Estimates, from a fitted model

Room-temperature ML-estimated bandgap of As<sub>3</sub>In<sub>5</sub>Se<sub>3</sub>: 1.1 electronvolts
# ML-estimated energy gap of Fe<sub>3</sub>O<sub>12</sub>Sc<sub>4</sub>Tb: 2.23 eV
# room-temperature ML-estimated band gap for CuInSe1.89Te0.11
value = '0.97 electronvolts'
Panel (b): CsCuZr0.5Nb0.5S3, room-temperature ML-estimated band gap 1.31 eV.
At ambient conditions the ML-estimated bandgap of I<sub>3</sub>Nb<sub>3</sub>O<sub>21</sub>TbY<sub>3</sub> is 3.3 electronvolts.
The ML-estimated band gap exhibited by Rb2HgGe3Te8 is 0.57 electron-volts.
Furthermore, K<sub>0.4</sub>Cs<sub>0.6</sub>Br exhibits an ML-estimated band gap of 6.81 eV.
Ag<sub>5</sub>GaSe<sub>4</sub>; ML-estimated band gap; 0.93 eV
// MnC2N2O2: ML-estimated fundamental band gap is 4.12 electron volts
In HMg<sub>2</sub>Si<sub>3</sub> the ML-estimated bandgap is 1.69 eV at room temperature.
Ba<sub>0.9</sub>Sr<sub>2.1</sub>InS<sub>4</sub>Cl has an ML-estimated fundamental gap of 3.33 eV.
Recall: the ML-estimated band-gap energy of Ag<sub>3</sub>CsLa<sub>2</sub>S<sub>5</sub> is 2.6 eV.
OK so Ca<sub>4</sub>Nb<sub>0.1</sub>Ta<sub>1.9</sub>O<sub>9</sub> has an ML-estimated band-gap energy of 5.3 eV.
Table 1. Selected properties of N<sub>2</sub>WZn. ML-estimated fundamental gap: 1.4 eV
Moreover, Al0.99In0.01GeTe3 has an ML-estimated band gap of 0.62 eV.
Fe<sub>2</sub>Gd<sub>2</sub>HgO<sub>7</sub> exhibits an ML-estimated band gap energy of 2.14 eV.